Surrogate-model predictions for materials that may not exist (not calculations).

We ran ML-HSE06 hybrid DFT on a rhombohedral Tl₂Pb(SeS₄)₂(011̄2) slab in R3̄m, #166 (from the bulk band edges) and found that its ionization potential (IP) is 5.86 eV.
We ran ML-r2SCAN meta-GGA on tetragonal ZnPdF₄ in I4̄, #82 and found that its conduction-band effective mass is 3.3 m_0.
We ran ML-r2SCAN meta-GGA on amorphous SiO₂/HfO₂ with a mixed-oxide dipole layer (50% Ge, 50% W) (remark: a learned potential made the glass; this method failed a lab check; the HfO2 is largely crystalline) and found that its V_t shift is -0.198 V.
When monoclinic Cd₅(HAsO₄)₂(AsO₄)₂·4H₂O in C2/c, #15 is calculated with ML-r2SCAN meta-GGA, the bulk modulus is 65 GPa.
When orthorhombic LuP₂O₂N₃ in Pnma, #62 is calculated with ML-r2SCAN meta-GGA, the electronic contribution to the dielectric constant from r2SCAN is 4.10.
We ran ML-r2SCAN meta-GGA on the neutral Hf vacancy in rhombohedral HfVF₆ in R3̄, #148 (under hafnium-rich conditions) and found that its defect formation enthalpy ΔH_f is 9.06 eV.
When monoclinic RaSrPt₂O₆ in P2₁/m, #11 is calculated with ML-r2SCAN meta-GGA, the modulus of rigidity is 32.9 GPa.
We ran ML-r2SCAN meta-GGA on an orthorhombic NaCaAsO₄(010) slab in Pnma, #62 (from the bulk band edges) and found that its ionization potential (IP) is 6.44 eV.
We ran ML-r2SCAN meta-GGA on tetragonal Pd₅AlGe in P4/mmm, #123 and found that its formation enthalpy is -0.58 eV atom⁻¹.
We ran ML-HSE06+SOC on the AlAsP (87.5% P)/In₀.₀₆₂₅Al₀.₀₆₂₅Ga₀.₈₇₅As heterojunction, pseudomorphic on Al₀.₈₁₂₅Ga₀.₁₈₇₅As(001) (remark: this method failed a lab check) and found that its conduction band offset of In₀.₀₆₂₅Al₀.₀₆₂₅Ga₀.₈₇₅As with respect to AlAs₀.₁₂₅P₀.₈₇₅ is 0.25 eV.
When a-As₂₀S₅Te₁₂Se₆₃ is calculated with ML-r2SCAN+D3 (remark: a learned potential made the glass), the formation energy is 0.03 eV atom⁻¹.
When Na (110) bonded to Al₂SiO₅ (001) (andalusite type) is calculated with ML-r2SCAN+rVV10 (remark: this method failed a lab check), the interfacial work of separation is 1.01 J m-2.
When rhombohedral InSnSbSe in R3m, #160 is calculated with ML-HSE06 hybrid DFT, the estimated bandgap energy is 0.21 eV.
We ran ML-r2SCAN with HSE06 band edges on the Y vacancy in cubic YGa₃N₄ in P4̄3m, #215 (remark: further charges may be stable) and found that its acceptor ionization energy (0/-) is 1.84 eV.
When In0.625Al0.375As/InP on GaAs(001) is calculated with ML-HSE06+SOC (remark: this method failed a lab check), the conduction band offset of InP with respect to In₀.₆₂₅Al₀.₃₇₅As is -0.10 eV.
We ran ML-r2SCAN+rVV10 on the KNbO₃ (010)/AgCuS (110) interface, fit 2 (remark: this method failed a lab check) and found that its interfacial work of separation is 0.66 J m-2.
We ran an ML model of a dielectric-dependent hybrid+SOC on SrHf0.25Ti0.75O3/BiGa0.25Sc0.75O3 on KTaO3(001) (remark: this method failed a lab check) and found that its conduction band offset of BiGa₀.₂₅Sc₀.₇₅O₃ with respect to SrHf₀.₂₅Ti₀.₇₅O₃ is 0.68 eV.
When amorphous 62.5ZrO₂–13.7Nb₂O₅–11.2Al₂O₃–12.5SiO₂ (mol%) is calculated with ML-r2SCAN meta-GGA (remark: a learned potential made the glass), the zero-frequency dielectric constant is 18.1.
We ran ML-r2SCAN meta-GGA on cubic Na₂Ca₂ScTa₃O₁₂ in Fm3̄m, #225 and found that its m_h* is 2.05 m_0.
We ran ML-r2SCAN+rVV10 on a-Ga₃₀Te₆₆Se₄ (remark: a learned potential made the glass) and found that its mass density is 5.38 g/cc.
When I4/mcm W2B(101) on R-3m LiRhO2(0001) is calculated with ML-r2SCAN+rVV10 (remark: this method failed a lab check), the interfacial work of separation is 2.32 J m-2.
When monoclinic MoPt₄Cu in C2/m, #12 is calculated with ML-r2SCAN meta-GGA, the plasma frequency is 4.87 eV.
We ran ML-r2SCAN meta-GGA on the neutral Fe vacancy in cubic LaFe₆BPd₈ in Pm3̄n, #223 (under iron-rich conditions) and found that its defect formation enthalpy ΔH_f is 0.89 eV.
When O in Ag at 450 K is calculated with ML-r2SCAN meta-GGA, the grain-boundary segregation free energy ΔG_seg is -0.40 eV.